Estimates for ideal, clean interfaces

Calculations on NbIr3(111) grown on MgF2(101) with surrogate r²SCAN+rVV10 (remark: this method failed a lab check: work of separation) yield an ideal work of separation of 1.2 J m⁻².
Calculations on Pm-3m HfIr3(100) on I4/mmm Sr3Ti2O7(001) with surrogate r²SCAN+rVV10 (remark: this method failed a lab check: work of separation) yield an ideal work of separation of 2.5 J m⁻².
With surrogate r²SCAN+rVV10, we obtain for VB(010) grown on TlF3(010) (remark: this method failed a lab check: work of separation) an ideal work of separation of 5.4 J m⁻².
With surrogate r²SCAN+rVV10, we obtain for P63/mmc Ti3AlC2(0001) on Pm-3m TaIr3(111) an ideal work of separation of 5.3 J m⁻².
With surrogate r²SCAN+rVV10, we obtain for Pm-3m ScAl3(110) on R-3m RbPrSe2(10-11) (remark: this method failed a lab check: work of separation) an ideal work of separation of 0.7 J m⁻².
Calculations on HfMo2(110) grown on RbDyO2(10-14) with surrogate r²SCAN+rVV10 (remark: this method failed a lab check: work of separation) yield an ideal work of separation of 1.9 J m⁻².
Calculations on K(111) grown on hexagonal La(0001) with surrogate r²SCAN+rVV10 yield an ideal work of separation of 0.6 J m⁻².
With surrogate r²SCAN+rVV10, we obtain for P63/mmc Sr(10-11) on Fm-3m Al(111) an ideal work of separation of 1.4 J m⁻².
With surrogate r²SCAN+rVV10, we obtain for VTc(111) grown on Pt(111) an ideal work of separation of 5.2 J m⁻².
Calculations on CoSn2(100) grown on ZrSe3(001) with surrogate r²SCAN+rVV10 (remark: this method failed a lab check: work of separation) yield an ideal work of separation of 0.5 J m⁻².
Calculations on α-W(110) grown on DyH2(110) with surrogate r²SCAN+rVV10 yield an ideal work of separation of 2.6 J m⁻².
With surrogate r²SCAN+rVV10, we obtain for Pm-3m TiTc(100) on F-43m AgI(111)B (remark: this method failed a lab check: work of separation) an ideal work of separation of 1.8 J m⁻².
Calculations on ScRh3(100) grown on NbPd3(001) with surrogate r²SCAN+rVV10 yield an ideal work of separation of 6.7 J m⁻².
Calculations on BiOI(001) grown on Sr3Ti2O7(001) with surrogate r²SCAN+rVV10 yield an ideal work of separation of 0.3 J m⁻².
Calculations on Yb(111) grown on Zr2Se(110) with surrogate r²SCAN+rVV10 yield an ideal work of separation of 1.8 J m⁻².
With surrogate r²SCAN+rVV10, we obtain for TiB2(0001) grown on YbIn(110) an ideal work of separation of 3.5 J m⁻².